Estimates for ideal, clean interfaces

ML-predicted r2SCAN+rVV10 gives Fm-3m Al(111) on Pm-3n Nb3Te(110) a work of separation W_sep of 4.47 J m-2.